Learned estimates of DFT results for materials that may not exist (not calculations).

ML-r²SCAN run on Hf2VIn (P4/mmm, tetragonal) finished: negative of the ratio of the real to the imaginary part of the permittivity at 633 nm = 0.0
ML-r²SCAN run on Sm3Sc9Ta8N20 (P-31m, trigonal) finished: negative of the ratio of the real to the imaginary part of the permittivity at 633 nm = 0.6
ML-r²SCAN run on Zr2IrZn6 (P-3m1) finished: negative of the ratio of the real to the imaginary part of the permittivity at 633 nm = 0.1
ML-r²SCAN run on Sr2LaCo9 (Cmcm, orthorhombic) finished: negative of the ratio of the real to the imaginary part of the permittivity at 633 nm = 0.2